{"compound": "P63/mmc Tc(0001) on R-3 ZnGeO3(0001)", "method": "ML-r²SCAN+rVV10 with HSE06 band edges", "remark": "this method failed a lab check", "barrier height ΦBn [eV]": 0.62}
{"compound": "Fm-3m Co2FeAl(110) deposited on P-43n Ag3PO4(100)", "method": "ML-r²SCAN+rVV10 with HSE06 band edges", "remark": "this method failed a lab check", "barrier height ΦBn [eV]": 0.28}
{"compound": "R-3m Bi(0001) on R-3c InF3(0001)", "method": "ML-r²SCAN+rVV10 with HSE06 band edges", "remark": "this method failed a lab check", "barrier height ΦBn [eV]": 0.90}
{"compound": "Fm-3m Al(111) on R-3m Ba2PCl(0001), fit 2", "method": "ML-r²SCAN+rVV10 with HSE06 band edges", "remark": "this method failed a lab check", "barrier height ΦBn [eV]": 1.14}
{"compound": "Cmcm TiSi2(010) deposited on F-43m CdSe(110)", "method": "ML-r²SCAN+rVV10 with HSE06 band edges", "remark": "this method failed a lab check", "barrier height ΦBn [eV]": -0.15}
{"compound": "Fm-3m ZrN(100) deposited on R3c Ag3AsSe3(11-20)", "method": "ML-r²SCAN+rVV10 with HSE06 band edges", "remark": "this method failed a lab check", "barrier height ΦBn [eV]": 0.52}
{"compound": "Cmcm TiSi2(010) deposited on Pnma SrCaSn(001)", "method": "ML-r²SCAN+rVV10 with HSE06 band edges", "remark": "this method failed a lab check", "barrier height ΦBn [eV]": 0.49}
{"compound": "Fd-3m LiZn(111) deposited on Cmc2_1 Rb2Se3(110)", "method": "ML-r²SCAN+rVV10 with HSE06 band edges", "remark": "this method failed a lab check", "barrier height ΦBn [eV]": 0.43}
{"compound": "P6_3/mmc PtSb(10-11) deposited on R-3m Bi2Te3(0001)", "method": "ML-r²SCAN+rVV10 with HSE06 band edges", "remark": "this method failed a lab check", "barrier height ΦBn [eV]": -0.61}
{"compound": "Im-3m W(111) deposited on Fm-3m BaF2(111)", "method": "ML-r²SCAN+rVV10 with HSE06 band edges", "remark": "this method failed a lab check", "barrier height ΦBn [eV]": 2.31}
{"compound": "Pbam Ru5Si3(010) deposited on Pnma ScAlO3(110)", "method": "ML-r²SCAN+rVV10 with HSE06 band edges", "remark": "this method failed a lab check", "barrier height ΦBn [eV]": 2.71}
{"compound": "Fm-3m Th(111) deposited on P-3m1 La2O2S(01-11)", "method": "ML-r²SCAN+rVV10 with HSE06 band edges", "remark": "this method failed a lab check", "barrier height ΦBn [eV]": 0.62}
{"compound": "R3m NiS(10-11) deposited on C2/c Ba2ZnO3(001)", "method": "ML-r²SCAN+rVV10 with HSE06 band edges", "remark": "this method failed a lab check", "barrier height ΦBn [eV]": 2.34}
{"compound": "Cmcm Pd3Te2(010) deposited on Fm-3m SrS(100)", "method": "ML-r²SCAN+rVV10 with HSE06 band edges", "remark": "this method failed a lab check", "barrier height ΦBn [eV]": 1.62}
{"compound": "I4_1md TaP(101) deposited on Pnma SrCaSi(001)", "method": "ML-r²SCAN+rVV10 with HSE06 band edges", "remark": "this method failed a lab check", "barrier height ΦBn [eV]": 0.43}
{"compound": "P6_3/mmc Ti2AlC(0001) deposited on Pbcn AlTaO4(010)", "method": "ML-r²SCAN+rVV10 with HSE06 band edges", "remark": "this method failed a lab check", "barrier height ΦBn [eV]": 0.42}
{"compound": "Pnma Pt2Ge3(001) deposited on P4mm BaTiO3(100)", "method": "ML-r²SCAN+rVV10 with HSE06 band edges", "remark": "this method failed a lab check", "barrier height ΦBn [eV]": 0.14}
{"compound": "P-3m1 NiTe2(0001) deposited on Fddd Ag2SeO4(111)", "method": "ML-r²SCAN+rVV10 with HSE06 band edges", "remark": "this method failed a lab check", "barrier height ΦBn [eV]": 0.93}
{"compound": "P6_222 NbSi2(10-10) deposited on Ia-3 In2O3(110)", "method": "ML-r²SCAN+rVV10 with HSE06 band edges", "remark": "this method failed a lab check", "barrier height ΦBn [eV]": -0.40}
{"compound": "P6/mmm CoSn(10-10) deposited on Pnnm CaBr2(110)", "method": "ML-r²SCAN+rVV10 with HSE06 band edges", "remark": "this method failed a lab check", "barrier height ΦBn [eV]": 2.51}
{"compound": "Fm-3m Au(100) deposited on F-43m ZnTe(110)", "method": "ML-r²SCAN+rVV10 with HSE06 band edges", "remark": "this method failed a lab check", "barrier height ΦBn [eV]": 1.26}
{"compound": "Pm-3m ZrRu(100) deposited on I4/mmm Na4OI2(001)", "method": "ML-r²SCAN+rVV10 with HSE06 band edges", "remark": "this method failed a lab check", "barrier height ΦBn [eV]": 0.94}
{"compound": "Pm-3m YMg(100) deposited on I-42m Cu2CdSnTe4(001)", "method": "ML-r²SCAN+rVV10 with HSE06 band edges", "remark": "this method failed a lab check", "barrier height ΦBn [eV]": 0.31}
{"compound": "P-3m1 PtTe2(0001) deposited on I-43d Sc4C3(110)", "method": "ML-r²SCAN+rVV10 with HSE06 band edges", "remark": "this method failed a lab check", "barrier height ΦBn [eV]": 0.84}
{"compound": "I4/mcm CuAl2(110) deposited on Pnma SrCaSn(100), lattice match 3", "method": "ML-r²SCAN+rVV10 with HSE06 band edges", "remark": "this method failed a lab check", "barrier height ΦBn [eV]": 0.36}
{"compound": "Pm-3m TmTl(100) deposited on Fm-3m CaF2(111)", "method": "ML-r²SCAN+rVV10 with HSE06 band edges", "remark": "this method failed a lab check; 4f levels left out", "barrier height ΦBn [eV]": 1.40}
{"compound": "P4_2/mnm IrO2(101) deposited on Fm-3m AgCl(110)", "method": "ML-r²SCAN+rVV10 with HSE06 band edges", "remark": "this method failed a lab check", "barrier height ΦBn [eV]": 0.75}
{"compound": "Pnma Co2Si(001) on P21/m HfS3(001)", "method": "ML-r²SCAN+rVV10 with HSE06 band edges", "remark": "this method failed a lab check", "barrier height ΦBn [eV]": 0.25}
{"compound": "I4/m Nb5Te4(100) deposited on Pm-3m CsAu(110)", "method": "ML-r²SCAN+rVV10 with HSE06 band edges", "remark": "this method failed a lab check", "barrier height ΦBn [eV]": 0.34}
{"compound": "P6_3/mmc C(0001) deposited on I-42d AgGaS2(101)", "method": "ML-r²SCAN+rVV10 with HSE06 band edges", "remark": "this method failed a lab check", "barrier height ΦBn [eV]": 0.61}
{"compound": "Fm-3m ZrC(100) deposited on P4_32_12 Y2Ge2O7(001), lattice match 2", "method": "ML-r²SCAN+rVV10 with HSE06 band edges", "remark": "this method failed a lab check", "barrier height ΦBn [eV]": 1.50}
{"compound": "Fm-3m Al(111) on R-3m Ba3V2O8(01-12)", "method": "ML-r²SCAN+rVV10 with HSE06 band edges", "remark": "this method failed a lab check", "barrier height ΦBn [eV]": 0.68}